Estimates, from a fitted model

Columns: ML-estimated incompressibility [gigapascals]; ML-estimated highest phonon frequency [cm-1]
Si$_{0.9}$Ge$_{0.1}$O$_2$ = 45 1200
O5 Rb1 Si1 V1 = 60 1100
Fe4 La1 Te12 = 60 240
C1 Li1 N1 S1 = 15 2100
As1 In1 Mg1 = 43 260
Nb2Cr3O14 = 32 1000
As1 Cs1 O9 W2 = 56 1100
Zr0.69Ti0.31 = 90 190
germanium diphosphide (Pa-3, cubic) = 100 410
Ga13N2 = 68 530
Ti2Bi4O = 63 390
La$_{0.41}$Gd$_{0.59}$ = 31 120
Mo3O = 270 480
Bi1 Nb1 O8 S2 = 44 1100
Fe1 Nb4 O12 Sr1 = 160 860
Zr$_{0.95}$O$_{0.05}$Co = 150 230
As2 Ca1 Cu2 O8 Sr2 = 75 800
B4 Hf1 V1 = 250 910
palladium pernitride = 130 1100
nickel pernitride = 210 1100
Cr0.976Fe0.011Ca0.003Zn0.001CO3 = 120 1500
Zn0.02Fe1.28Al0.5Tl0.2 = 120 350
Cl6 Dy1 K3 = 17 270
Al2 Hg1 O4 = 180 800